Machine-learning estimates, not calculations

Crystal, Functional, Remark, Work of separation [J m⁻²]
rock salt-type TiC(001) covered by Os(0001), estimated r2SCAN+rVV10, "this method has passed no lab check, and failed one on pairs that react", 3.7
MgCu2-type HfMo2(111)/cubic MgPd(111) stack, estimated r2SCAN+rVV10, -, 3.6
R-3m Y2C(0001) on Pm-3m PdCu3(100), estimated r2SCAN+rVV10, -, 3.3
orthorhombic CaSnO3(001)/cubic SrTiO3(100) stack, estimated r2SCAN+rVV10, -, 1.5